Re3V/a-ZrO2 / ML-r2SCAN (remark: a learned potential made the glass) / unrelaxed work of separation 3.19 J/m²
W3Zn on amorphous HfO2 / ML-r2SCAN (remark: a learned potential made the glass) / unrelaxed work of separation 1.91 J/m²